Estimates, from a fitted model

Columns: ML-estimated highest Γ-point phonon frequency [cm^-1]; ML-estimated formation enthalpy [eV/at.]
CsBrC2I2 | 1186 -0.32
GaSi₇ (gallium silicide) | 501 -0.01
CdAl₀.₀₅Ga₁.₉₅S₄ (cadmium aluminum gallium sulfide) | 386 -0.90
ZrHgF | 306 -1.71
YSbO₄ | 762 -2.70
Li2Co(WS4)2 | 499 -0.81
Ca4TiAs4 | 330 -1.21
Cu₂Pd₂SeO₆ | 766 -0.78